# A fitted model's guesses

crystal, symmetry, case, theory, result
Y6Lu4Mg5Te20 (yttrium lutetium magnesium telluride), R3, -, ML-r2SCAN+rVV10, vibrational free energy (100 K) 14 meV/atom
Al2B2S7, C2/c, -, ML-r²SCAN, vibrational free energy (298 K) 33 meV/atom
Ba2Cu2USe5 (barium copper uranium selenide), C2/m, -, ML-r2SCAN+rVV10 and r2SCAN, electron polaron binding 41 meV
intermetallic ScHfPd4Mg2, Imm2, -, ML-r²SCAN, colour CIELAB (L*) 72
intermetallic LaTi2Cr3, Pmn2_1, -, ML-r²SCAN, cohesive energy 3.9 eV/atom
SrRbGaF6 (strontium rubidium gallium fluoride), P312, -, ML-r2SCAN shifted to the HSE06 gap, refractive index at 589 nm (along c) 1.4
Ca2BSbO6, P-1, -, ML-r²SCAN, net magnetic moment 0.00 μB/atom
Ba3Ca2As4, C2/m, -, ML-HSE, predicted band gap with spin-orbit coupling 0.4 eV
Pd15Ni5CoZn4Ti3, Cm, -, ML-r²SCAN, interband ε2 (1 eV) 49
ZnBaAsF, P4/nmm, for T = 300 K, ML-r²SCAN, lattice thermal diffusivity 2.2 mm²/s
intermetallic Y2CuZn5, Cmcm, -, ML-r²SCAN, resistivity times mean free path 17 ×10⁻¹⁶ Ω m²
Ta2WO8 (tantalum tungsten oxide), Cmmm, -, ML-r²SCAN, volume 13 Å³/atom